Estimated by a model fitted to DFT

formula & functional & remark & result \\
\hline
hexagonal Ru₂B₃(10-12) deposited on cubic RbF(100) & ML-predicted r²SCAN+rVV10 & this method failed a lab check: work of separation & interface separation energy 0.54 J m⁻² \\
Pm-3m TiRe(100) on P63/mmc Ti3SiC2(0001) & ML-predicted r²SCAN+rVV10 & - & interface separation energy 6.61 J m⁻² \\
Ir(001)/orthorhombic perovskite-structured YAlO₃(010) interface & ML-predicted r²SCAN+rVV10 & this method failed a lab check: a work of adhesion's change between two substrates & work of interfacial separation per unit area 2.35 J m⁻² \\
monoclinic ZnAs₂(100) deposited on cubic ZnS(110) & ML-predicted r²SCAN+rVV10 & - & interface separation energy 0.33 J m⁻² \\